# Machine-learning estimates for real and hypothetical materials

compound; space group; system; theory; result
Cs2ZrW3O12 (0001); R-3m; -; an ML model of the study of adsorption in HSE06+D4 (starting from r2SCAN's structures); OH adsorption energy (HSE06+D4) 1.6 eV
CrGe3 (100); Pm-3m; -; an ML model of the study of adsorption in HSE06+D4 (starting from r2SCAN's structures); HSE06-D4 E_ad of H 0.1 eV
RuAu4 (121); I4/m; -; an ML model of the study of adsorption in HSE06 (starting from r2SCAN's structures); HSE06 ΔE_ads(S) -1.2 eV
MnFe2B4; Immm; (112) surface; ML-RPBE; E_ads(H) from RPBE -0.3 eV
Lu2Be2Si2Te (221); Pmma; -; an ML model of the study of adsorption in HSE06 (starting from r2SCAN's structures); HSE06 ΔE_ads(N) -1.1 eV
Y6TiC8; Fm-3m; (110) surface; ML-RPBE; E_ads(C) from RPBE 1.5 eV
Ca4GeSi (111); Cmmm; -; ML-r2SCAN; E_ad of Cl using r²SCAN -2.9 eV
LaFe2Co2B; Pm; (010) surface; an ML model of the study of adsorption in HSE06+D4 (starting from r2SCAN's structures); HSE06-D4 E_ad of S -3.3 eV
Mn6V5In4Mo10 (11-20); R-3m; -; ML-RPBE; CO adsorption energy (RPBE) -1.9 eV
KThPt4 (100); I-42m; -; ML-RPBE; CO adsorption energy (RPBE) -1.7 eV
Ga2VS (100); P4/mmm; -; ML-RPBE; OH adsorption energy (RPBE) -0.4 eV
Ba2CaSn5Au (010); Imm2; -; ML-r2SCAN; E_ad of O using r²SCAN -0.8 eV
BaZn2GaAl (011); Imm2; -; ML-RPBE; E_ads(H) from RPBE -0.1 eV
Co3AlTe2; P63/mmc; (0001) surface; an ML model of the study of adsorption in HSE06 (starting from r2SCAN's structures); CO adsorption energy (HSE06) -0.1 eV
Si2SnGe10 (11-20); P3112; -; an ML model of the study of adsorption in HSE06+D4 (starting from r2SCAN's structures); HSE06-D4 E_ad of S -1.1 eV
CaTi4Se8 (01-12); R-3m; -; an ML model of the study of adsorption in HSE06 (starting from r2SCAN's structures); CO adsorption energy (HSE06) -0.7 eV
Hf2NiN (100); Cmcm; -; ML-RPBE; E_ads(C) from RPBE 1.5 eV
TlPo2 (100); Pnnm; -; ML-r2SCAN; E_ad of H using r²SCAN 0.4 eV
Zr6RuZn; I4/mmm; (211) surface; ML-RPBE; E_ads(H) from RPBE -0.9 eV
CaMgZn; P4/nmm; (100) surface; ML-r2SCAN; r2SCAN E_ad(CH3) 0.1 eV
Bi16Se21S3; P-1; (001) surface; an ML model of the study of adsorption in HSE06 (starting from r2SCAN's structures); HSE06 ΔE_ads(H) 0.7 eV
Pt6Si5 (100); P21/m; -; ML-RPBE; CO adsorption energy (RPBE) -0.9 eV
Eu2NiGa; Pnma; (114) surface; ML-BEEF-vdW, on RPBE's structures; adsorption energy ΔE_ads of CH3 calculated with the BEEF-vdW functional 0.3 eV
FeRhB2 (110); Pmc21; -; ML-r2SCAN; r2SCAN E_ad(H2O) -0.5 eV
GaNbO4; Cmc21; (010) surface; ML-RPBE; OH adsorption energy (RPBE) 2.0 eV
In9IrAu8Sn9 (100); I-4m2; -; an ML model of the study of adsorption in HSE06+D4 (starting from r2SCAN's structures); HSE06-D4 E_ad of C 3.8 eV
Cu3Se2 (01-15); R32; -; an ML model of the study of adsorption in HSE06 (starting from r2SCAN's structures); HSE06 ΔE_ads(S) 0.5 eV
Pd2InSn (010); Pmmn; -; ML-RPBE; E_ads(H) from RPBE -0.1 eV
InGa; Cmcm; (130) surface; an ML model of the study of adsorption in HSE06 (starting from r2SCAN's structures); HSE06 ΔE_ads(H) 0.4 eV
Sc7Ge2N10; P-3m1; (0001) surface; ML-r2SCAN; E_ad of Cl using r²SCAN -0.2 eV
CaCr3O(PO4)3 (11-2); P21/m; -; an ML model of the study of adsorption in HSE06 (starting from r2SCAN's structures); H2O adsorption energy (HSE06) -1.4 eV
triiron aluminide (Fe3Al); P63/mmc; (10-10) face; ML-r2SCAN; E_ad of O using r²SCAN -1.0 eV